## Co2 O5 V1 in C2/c, #15
ML-r2SCAN+U results
d(log moment)/d(log volume): 0.22